amorphous silicon magnesium strontium oxide (Si0.52Mg0.28Sr0.2O1.52) by an ML model of a learned potential -> density 3.00 g/cm³